Within ML-DFT (r2SCAN), the YCu5/CdSe(0001) interface is found to have an interfacial energy per unit area (γ_int) of -0.6 J m-2.